Estimates, from a fitted model

Each compound, then its ML-estimated electronic dielectric constant
AlS₂Tl = 6.0
Al₂Ba₃O₇ = 3.27
NaTe3 = 13.2
Mg₀.₉₂Fe₀.₀₈O = 3.10
ZnCl = 3.75
Cd₂Si = 17.5